These notes report only estimates from a machine-learned model of what the named methods would give, not calculations or measurements. Some random noise has been added.

ML-estimated r2SCAN dopant segregation energy (positive if the dopant prefers the semiconductor interior to every interface site) for C substituting for Si placed at the Cu-on-Si(110) interface (remark: an idealized interface): -0.28 eV.
Note on an interstitial Cl atom at the interface that Ge(111) forms with Os (hcp) (remark: an idealized interface): bulk-to-interface segregation energy with ML-estimated r2SCAN is -2.58 eV.
Property: dopant segregation energy; system: interstitial vanadium at the plane of contact between Ti2In5 and Si(111) (remark: an idealized interface); ML-estimated r2SCAN value: -1.2 eV.
Note that the ML-estimated r2SCAN solute segregation energy (energy with the dopant at its preferred interface site less that with it in the semiconductor) for the amorphous TiO2/Si(001) interface with O at an interstitial site (remark: an idealized interface; a learned potential made the glass) is -1.0 eV.
The ML-estimated r2SCAN interfacial segregation energy (energy at the preferred interface site, taking the semiconductor interior as zero) for an extra Mo atom between lattice sites at the Ge(111) face beneath a layer of Y5Ge3 (remark: an idealized interface) is -3.49 eV.
For an extra Na atom between lattice sites at the Si(111) face beneath a layer of Mo3Ge (A15) (remark: an idealized interface), the ML-estimated r2SCAN best-site segregation energy (interface minus semiconductor interior) is about -1.6 eV.
The table lists the ML-estimated r2SCAN dopant segregation energy (positive if the dopant prefers the semiconductor interior to every interface site) for an extra Ta atom between lattice sites at the Si(001) face beneath a layer of ScNi (relaxed from COD 1523178) (remark: an idealized interface) as -2.2 eV.
The ML-estimated r2SCAN interfacial segregation energy for S substituting for Si at the interface of MgPd on Si(111) (remark: an idealized interface) is -1.58 eV.
For the Pt_i defect where YIn3 meets Si(001) (remark: an idealized interface), the ML-estimated r2SCAN interface segregation energy is -3.2 eV.
The ML-estimated r2SCAN prediction for the interfacial segregation energy (energy at the preferred interface site, taking the semiconductor interior as zero) of the ScSi/Ge(110) heterointerface hosting C at a site normally held by Ge (remark: an idealized interface) is -1.1 eV.
For C at a site normally held by Si at an interface site in the Nb3Ge/Si(001) stack (remark: an idealized interface), we find the ML-estimated r2SCAN segregation energy (dopant energy at the best interface site minus that inside the semiconductor) to be -0.6 eV.
If ML-estimated r2SCAN is used for a substitutional Ga atom at the interface of Ge(001) with an overlayer of amorphous Ho0.7Si0.3O1.41N0.16 (remark: an idealized interface; a learned potential made the glass), the resulting segregation energy (dopant energy at the best interface site minus that inside the semiconductor) is -0.2 eV.
With exchange and correlation described by ML-estimated r2SCAN, the interfacial segregation energy (energy at the preferred interface site, taking the semiconductor interior as zero) for an extra Nb atom between lattice sites at the boundary between Ge(001) and a film of CuZn (relaxed from COD 9008814) (remark: an idealized interface) is about -2.06 eV.
In ML-estimated r2SCAN, the interfacial segregation energy associated with an extra W atom between lattice sites at an interface site in the Ir2Si (Co2Si type)/SiGe(110) stack (remark: an idealized interface) is -2.63 eV.
The segregation energy (final minus initial energy as the dopant leaves the semiconductor interior for the best interface site) obtained with ML-estimated r2SCAN for Bi at a site normally held by Si at the interface that SiGe(110) forms with Tm (hcp) (remark: an idealized interface) is about -1.55 eV.
For the segregation energy (final minus initial energy as the dopant leaves the semiconductor interior for the best interface site) for Ru at an interstitial site at the interface between ScNi2Ga and Si(110) (remark: an idealized interface), the ML-estimated r2SCAN value is -2.67 eV.
